Task: estimate the ML-r2SCAN result for ZnGa2TeS6 (space group C2/c).
Answer: mass per unit volume 3.89 g/cc